formula; theory; unrelaxed W_sep [J/m2]
VS2/single-layer SnO junction; ML-r²SCAN+rVV10; 0.26
monolayer MoSe2 on PtTe; ML-r²SCAN+rVV10; 0.33